Estimated by a model fitted to DFT

## Pm-3n W (110) deposited on P6₂22 NbGe₂ (10-10)
ML-predicted r2SCAN+rVV10 results
work per unit area to separate the interface into two free surfaces: 5.18 J m-2